β-MnTe2O5 was studied in ML-hybrid DFT (HSE06), where its high-frequency dielectric constant equals 4.07.
Within ML-r2SCAN+rVV10, the BeSe (110) (F-43m)/Cs2O (0001) (R-3m) interface (remark: this method failed a lab check) is found to have a work of separation W_sep of 0.29 J/m^2.